Estimated by a model fitted to DFT

monoclinic Ni3Sn4 (20-1) grown on hexagonal AuSn (10-11) by ML-estimated r²SCAN+rVV10 => separation work 1.81 J/m²
cubic LiZn (110) grown on cubic Na (111) by ML-estimated r²SCAN+rVV10 => separation work 0.92 J/m²
cubic ZrRh3 (100) grown on tetragonal CdZnTe2 (001) [zincblende (100)] by ML-estimated r²SCAN+rVV10 (remark: this method failed a lab check: work of separation) => separation work 2.15 J/m²
hexagonal Ti2AlC (0001) grown on hexagonal LiO (0001) by ML-estimated r²SCAN+rVV10 (remark: this method failed a lab check: work of separation) => separation work 10.87 J/m²
tetragonal CaCrO4 (100) grown on cubic PbF2 (111) by ML-estimated r²SCAN+rVV10 => separation work 0.68 J/m²
hexagonal AlN (11-20) grown on orthorhombic K2S3 (010) by ML-estimated r²SCAN+rVV10 => separation work 0.82 J/m²
La (001) coating on BaO-terminated BaTiO3 (001) by ML-estimated r²SCAN+rVV10 (remark: this method failed a lab check: a work of adhesion's change between two substrates) => ideal work of separation (W_sep) 1.04 J/m²
W (100) (Pm-3n) grown on cubic YbHg (100) by ML-estimated r²SCAN+rVV10 => separation work 3.23 J/m²